Estimates, from a fitted model

Columns: ML-estimated atomic volume [Å^3]; ML-estimated point of fusion [K]; ML-estimated Debye temperature [kelvin]
ErAgMo$_{2}$O$_{8}$ 13.37, 1284, 300
P$_{7}$H$_{12}$S$_{4}$ 15.38, 339, 220
Zn$_{3}$Al$_{2}$O$_{6}$ 10.76, 1906, 550
PdS$_{3}$ 20.0, 775, 240
BeH$_{8}$MoO$_{8}$ 10.06, 498, 340
LaNdRu$_{4}$ 19.00, 1565, 170
NdHg6NO10 15.14, 1000, 190
C4Br2O3 18.24, 404, 170
Cs3RbMnCl6 34.0, 828, 160
CaH$_{6}$In$_{6}$N$_{4}$ 15.15, 748, 290
Gd3LuTeO9 13.28, 2262, 420
La$_{8}$Tb$_{2}$CuO$_{16}$ 15.63, 2235, 380
NaRu 19.82, 1028, 250
Ag$_{2}$SrMnO$_{4}$ 13.62, 1435, 290
MgTl$_{2}$H$_{12}$Te$_{2}$S$_{14}$ 18.66, 524, 190
Ca$_{4}$LuO(FeO$_{3}$)$_{3}$ [Cm, monoclinic] 12.51, 1800, 450
NbBi$_{3}$O$_{7}$ 14.65, 1400, 290
AgCr2PbF9 13.56, 997, 280
MnSiTe$_{2}$O$_{8}$ 12.73, 1179, 390
K3Sc5F18 14.36, 1296, 440
KCoP 22.7, 1139, 270
Dy$_{2}$CuSe$_{2}$O$_{12}$ 13.95, 1184, 330
KAgP$_{2}$Br$_{2}$O$_{11}$ 15.00, 637, 270
H6SiSn 13.99, 278, 250
Tl5Pd2F13 17.21, 772, 170
YNi$_{2}$Sn 16.85, 1555, 290
Na2Y2N2TeO10 12.62, 1128, 390
NaEuV$_{4}$O$_{12}$ 13.84, 1333, 380
Fe$_{2}$BaH$_{4}$S$_{2}$F$_{8}$ 13.03, 708, 300
RbLiCaTe$_{2}$ 33.9, 1154, 170
Ir$_{3}$AlC 12.60, 1812, 310
Tb$_{4}$Si$_{2}$Se$_{3}$O$_{7}$ 15.31, 1909, 360